Sc3InSe2 (space group Immm, #71) by ML-r²SCAN+rVV10 -> ΔHf -1.38 eV atom⁻¹
amorphous SiO2/HfO2 with a mixed-oxide dipole layer (75% Ga, 25% Po) by ML-r²SCAN (remark: a learned potential made the glass; this method failed a lab check; the HfO2 is largely crystalline) -> gate threshold voltage shift -0.291 V
Os(0001) on Cu2O(111) (cuprite structure) by ML-r²SCAN+rVV10 with HSE06 band edges -> Schottky barrier height for electrons 1.08 eV
Mg3PaNi27Ge8 (space group P4mm, #99), paired Ge-on-Ni and Ni-on-Ge antisites, charge: 0 by ML-r²SCAN -> close anti-site pair energy 0.83 eV